CdNiSnF6 [P-31c, #163], (30-31)-oriented surface
functional: ML-r²SCAN+U
surface energy σ: 0.4 J/m²

CuBe3O4 [I-42m], at 300 K
functional: ML-r²SCAN+U
lattice thermal conductivity κl in the absence of isotopic disorder: 22 W/(m·K)

Sb3AsSe6 [R3m, #160], (11-20)-oriented surface
functional: ML-r²SCAN
surface energy σ: 0.3 J/m²

CeMn2Ge2 [I4/mmm, #139], migration of the Ce vacancy, path: the easiest
functional: ML-r²SCAN on a learned potential's paths
migration energy: 2.3 eV

a-Ga12As48Sb6S34
functional: ML-r²SCAN+rVV10
remark: a learned potential made the glass
dens.: 4.1 g/cc

K2Ni2Ge2O7 [P6_3/mcm, #193], neutral point defect V_O, O-rich conditions
functional: ML-r²SCAN+U
defect formation enthalpy ΔHf: 4.1 eV

SnIn6N3 [P21/m], (100) surface
functional: ML-r²SCAN
work function φ: 4.1 eV

FeCo4Al3 [P4/mmm, #123], (102)-oriented surface
functional: ML-RPBE
OH adsorption energy (RPBE): -0.6 eV

CuIn2 [I4/mcm], In and Cu on each other's sites, charge: 0
functional: ML-r²SCAN
close anti-site pair energy: 1.1 eV

Si0.9375Ge0.0625/Si on Si0.25Ge0.75(110)
functional: ML-HSE06+SOC
remark: this method failed a lab check
valence band offset (first layer relative to the second layer): 0.0 eV

amorphous Al2O3–crystalline Ca interface, with 7 O/nm² at the interface
functional: ML-r²SCAN
remark: a learned potential made the glass; this method failed a lab check
effective workfunction Φ_eff: 3.1 eV

AuZn/GaAs (110) Schottky contact
functional: ML-r²SCAN
interfacial energy: 0.8 J/m²

LiSmTe2 [R-3m], at 300 K
functional: ML-r²SCAN+rVV10
lattice thermal conductivity κl in the absence of isotopic disorder: 1.7 W/(m·K)

calcium in aluminum at 700 K
functional: ML-r²SCAN
Gibbs free energy of grain boundary segregation: -1.1 eV

tetralithium silicate (Li4SiO4) [Cmcm, #63]
functional: ML-r²SCAN
remark: without LO-TO splitting
top zone-centre optical mode: 957 cm⁻¹

NaSm3GeS7 [P6_3, #173]
functional: ML-r²SCAN
high-frequency relative permittivity: 6.4

a-(Al2O3)0.271(La2O3)0.279(SiO2)0.372(TiO2)0.078
functional: ML-r²SCAN
remark: a learned potential made the glass
formation energy per atom (ΔEf): -3.3 eV/atom

ZrRhAu [Cmcm, #63], Au_Rh–Rh_Au double antisite, charge: 0
functional: ML-r²SCAN
close anti-site pair energy: 0.4 eV

Ir (001)/Ta2O5 (110) (B-type pentoxide structure) interface
functional: ML-r²SCAN+rVV10 with HSE06 band edges
Ec − EF at the interface: 2.1 eV

Mn2Rh5 [P6_3/mmc, #194], (11-20)-oriented surface
functional: ML-r²SCAN
surface energy σ: 2.2 J/m²

Ag2PdPtS4 [Pbam, #55], (021)-oriented surface
functional: ML-r²SCAN+rVV10
IP: 5.6 eV

Al0.25In0.75As–Ga0.5Al0.5P heterointerface (substrate: In0.375Al0.625As(001))
functional: ML-HSE06+SOC
remark: this method failed a lab check
conduction band offset (second layer relative to the first layer): 0.2 eV

Al4SiC4 [P6_3mc, #186], point defect Ni_i, under the most favorable growth conditions for the defect
functional: ML-r²SCAN with HSE06 band edges
remark: further charges may be stable
formation energy for EF in the middle of the band gap: 3.1 eV

RuO2 (100) (P4_2/mnm) on a SrF2 (110) (Fm-3m) substrate
functional: ML-r²SCAN+rVV10
remark: this method failed a lab check
work of separation (WoS): 0.6 J/m²

Ni2Ga2Sn [Cmce, #64]
functional: ML-r²SCAN
plasma frequency: 5.1 eV

KPbBiBr6 [P1, #1], (10-1)-oriented surface
functional: ML-r²SCAN+rVV10
surface energy σ: 0.2 J/m²

Ga2PAs [P-4m2], Ga migration by the interstitial mechanism, charge: 3, path: the easiest
functional: ML-r²SCAN+rVV10 on a learned potential's paths
migration energy: 0.7 eV

Sr2NBr (0001) (R-3m)/Si (111) (Fd-3m) heterojunction
functional: ML-r²SCAN+rVV10 with HSE06 band edges
valence band offset (film relative to the substrate): -0.8 eV

amorphous SiO2/HfO2 with an oxide layer of 50% Ge and 50% Rb
functional: ML-r²SCAN
remark: a learned potential made the glass; this method failed a lab check; the HfO2 is largely crystalline
Vt shift: -1.09 V

amorphous Al2O3–AgIn interface, with 2 O/nm² at the interface
functional: ML-r²SCAN
remark: a learned potential made the glass; this method failed a lab check
effective workfunction Φ_eff: 4.7 eV

Ta2SiB2 [P4/mbm], (201) surface
functional: ML-r²SCAN
work function φ: 4.4 eV

SiC6N4H8F6 [Cmmm]
functional: ML-r²SCAN+rVV10
remark: without LO-TO splitting
top zone-centre optical mode: 3473 cm⁻¹